Estimates for ideal, clean interfaces

[estimated r2SCAN+rVV10] tetragonal MoO2 (001) on top of hexagonal Be (10-10): work of separation = 2.25 J/m²
[estimated r2SCAN+rVV10] La (001)/CaO (001) (remark: this method failed a lab check: a work of adhesion's change between two substrates): work of separation = 0.7 J/m²
[estimated r2SCAN+rVV10] P63/mmc Co(0001) on Pm-3m BaSnO3(100) (remark: this method failed a lab check: work of separation): work of separation = 1.77 J/m²
[estimated r2SCAN+rVV10] tetragonal TaMoN (001) on top of fcc Ag (100): work of separation = 1.58 J/m²
[estimated r2SCAN+rVV10] C15 LuIr2 (100) on top of cubic K2Pt (110) (remark: this method failed a lab check: work of separation): work of separation = 1.65 J/m²
[estimated r2SCAN+rVV10] cubic NbC (100) on top of cubic LaAlO3 (110) (remark: this method failed a lab check: work of separation): work of separation = 1.34 J/m²
[estimated r2SCAN+rVV10] CrB-type NiB (110) on top of cubic ScS (100): work of separation = 2.11 J/m²
[estimated r2SCAN+rVV10] pyrite-type PdSb2 (111) on top of cubic ZrMo2 (111): work of separation = 4.06 J/m²
[estimated r2SCAN+rVV10] hexagonal FeSn (0001) on top of fcc Au (111): work of separation = 2.51 J/m²
[estimated r2SCAN+rVV10] orthorhombic Pd3S (001) on top of orthorhombic Ag2O3 (110) (remark: this method failed a lab check: work of separation): work of separation = 2.68 J/m²
[estimated r2SCAN+rVV10] hexagonal V2AlC (0001) on top of hexagonal Na3As (0001) (remark: this method failed a lab check: work of separation): work of separation = 0.98 J/m²
[estimated r2SCAN+rVV10] B2 TiTc (100) on top of α-Pt2Si (101): work of separation = 3.61 J/m²
[estimated r2SCAN+rVV10] tetragonal MoO2 (100) on top of hexagonal Sc5Si3 (10-10): work of separation = 3.26 J/m²
[estimated r2SCAN+rVV10] fcc Co (111) on top of paraelectric BaAl2O4 (0001) (remark: this method failed a lab check: work of separation): work of separation = 1.2 J/m²
[estimated r2SCAN+rVV10] monoclinic Pt5Se4 (001) on top of cubic K2Pt (111) (remark: this method failed a lab check: work of separation): work of separation = 0.74 J/m²
[estimated r2SCAN+rVV10] D03 Fe3Al (111) on top of cubic AgBr (100) (remark: this method failed a lab check: work of separation): work of separation = 1.74 J/m²
[estimated r2SCAN+rVV10] Fm-3m TaC(100) on P63/mmc Ru(10-10): work of separation = 3.53 J/m²
[estimated r2SCAN+rVV10] NiAl (110)/B-terminated W2B (001) (remark: this method has passed no lab check, and failed one on pairs that react): work of separation = 3.57 J/m²
[estimated r2SCAN+rVV10] hexagonal TaB2 (0001) on top of tetragonal CuAl2 (211): work of separation = 4.15 J/m²
[estimated r2SCAN+rVV10] hexagonal NbAu2 (10-10) on top of orthorhombic CuTe (001): work of separation = 2.11 J/m²
[estimated r2SCAN+rVV10] orthorhombic Nb3B4 (001) on top of cubic Ca3BiN (100) (remark: this method failed a lab check: work of separation): work of separation = 1.58 J/m²
[estimated r2SCAN+rVV10] cubic KBr (110) on top of cubic Rb2S (110): work of separation = 0.35 J/m²
[estimated r2SCAN+rVV10] body-centered tetragonal In (101) on top of rhombohedral SrCN2 (11-20) (remark: this method failed a lab check: work of separation): work of separation = 0.55 J/m²
[estimated r2SCAN+rVV10] hexagonal Ru (0001) on top of monoclinic TaSe3 (10-1): work of separation = 1.39 J/m²
[estimated r2SCAN+rVV10] cubic CoSi (111) on top of cubic SnTe (100) (remark: this method failed a lab check: work of separation): work of separation = 1.94 J/m²
[estimated r2SCAN+rVV10] R-3m PdCoO2(01-12) on P4/nmm BaZrN2(001) (remark: this method failed a lab check: work of separation): work of separation = 1.22 J/m²
[estimated r2SCAN+rVV10] hexagonal BeO (0001)B on top of monoclinic Te2O5 (001): work of separation = 1.34 J/m²
[estimated r2SCAN+rVV10] fcc Cu (110) on top of tetragonal MnO2 (110) (remark: this method failed a lab check: work of separation): work of separation = 1.99 J/m²
[estimated r2SCAN+rVV10] Pm-3m HoRh(110) on I41md TaAs(103): work of separation = 2.59 J/m²
[estimated r2SCAN+rVV10] fcc Rh (110) on top of orthorhombic Sc2Se3 (001) (remark: this method failed a lab check: work of separation): work of separation = 2.15 J/m²
[estimated r2SCAN+rVV10] fcc Pb (111) on top of hexagonal Hf3Al3C5 (0001): work of separation = 1.81 J/m²
[estimated r2SCAN+rVV10] WC-type MoP (10-10) on top of cubic CdSe (110) (remark: this method failed a lab check: work of separation): work of separation = 0.73 J/m²